These calculated values have been blurred a little, so none is exact

compound	space group	case	theory	remark	trap depth Ec − Et (+/0) [eV]
HfO2 (hafnium oxide)	Pca21	substitutional magnesium on the hafnium site complexed with substitutional zirconium on the hafnium site	approximate HSE06	the host may rearrange around Mg_Hf–Zr_Hf(+1)	5.3